hexagonal KSe2Ta [P6_3/mmc] by ML-HSE -> predicted energy gap 1.10 eV
cubic AgP5Se8 [F-43m] by ML-r2SCAN+rVV10 -> hole mass 1.38 m0
Ru (0001) [P6_3/mmc] on top of MoS2 (0001) [P6_3/mmc] by ML-r2SCAN+rVV10 (remark: this method failed a lab check) -> work of interfacial separation 1.59 J/m^2
a-Al2O3-B2O3-ZrO2-CaO (molar ratio 51.3:16.8:20.2:11.8) by ML-r²SCAN (remark: a learned potential made the glass) -> dielectric constant κ (static) 9.3
As2VO5(OH) homobilayer by ML-r2SCAN+rVV10 (remark: this method failed a lab check) -> interlayer separation energy 0.369 J/m^2
a-Si0.68Ta0.3Y0.02O1.4N0.49 by ML-HSE (remark: a learned potential made the glass) -> predicted gap with tail states 3.47 eV
(40-3)-oriented monoclinic Ni5Si7 surface [C2/m] by ML-r²SCAN -> surface energy γ 1.48 J/m^2
a-Si0.57Mg0.34La0.09O1.04N0.38 by ML-r²SCAN (remark: a learned potential made the glass) -> formation energy E_f -2.47 eV/atom
junction between Zn0.75Mg0.25S0.5Se0.5 and AlxGa1−xAs (x = 0.3125) on GaAs(001) by ML-HSE06 with spin–orbit coupling (remark: this method failed a lab check) -> VBM of Zn0.75Mg0.25S0.5Se0.5 relative to Al0.3125Ga0.6875As -1.25 eV
orthorhombic GaIr2 [Pbam] by ML-r²SCAN -> bulk modulus 281 GPa
hexagonal C [P6_3/mmc], dilute-limit Nb incorporation by ML-r2SCAN+rVV10 -> solution energy relative to the elemental solute 4.83 eV
triclinic Mn6Nd2Sc [P-1] by ML-r²SCAN (remark: 4f levels left out) -> predicted energy gap 0.00 eV
parabrandtite (Ca2Mn(AsO4)2·2H2O), (001) face by ML-r2SCAN+U+rVV10 -> valence band maximum below the vacuum level 6.12 eV
orthorhombic AlInNi [Pnma] by ML-r²SCAN -> predicted energy gap 0.00 eV
crystalline Cd on an a-HfO2 substrate by ML-r²SCAN (remark: a learned potential made the glass; this method failed a lab check) -> effective gate work function φm,eff 3.98 eV
rhombohedral Li2MnNb2S5 [R3m] by ML-HSE -> predicted energy gap 0.86 eV
F-43m ZrCoBi(110) on P213 CoSi(110) by ML-r2SCAN+rVV10 (remark: this method failed a lab check) -> work of interfacial separation 3.15 J/m^2
monoclinic As5Na11Zr [Cm] by ML-r²SCAN -> electronic dielectric permittivity εel (r2SCAN meta-GGA) 6.62
orthorhombic Au3CuSr4 [Pmm2] by ML-r²SCAN -> ρ(300 K) 19.4 μΩ-cm
a-Sc2O3-SiO2 (molar ratio 47.1:52.9) by ML-HSE (remark: a learned potential made the glass) -> predicted gap with tail states 5.46 eV
hexagonal AlCuO2 [P6_3/mmc], magnesium replacing aluminum, in the growth that favours it most by ML-r2SCAN with HSE06 band edges (remark: further charges may be stable) -> E_form (EF at midgap) -0.44 eV
monoclinic C2H10BrN2O2V [P2_1] by ML-r2SCAN+rVV10 -> hole mass 8.4 m0
IrZn on an a-Al2O3 substrate by ML-r²SCAN (remark: a learned potential made the glass; this method failed a lab check) -> effective gate work function φm,eff 4.07 eV
trigonal Cu2Ga2ScY [P-3m1] by ML-r²SCAN -> bare plasma frequency ωpl 4.25 eV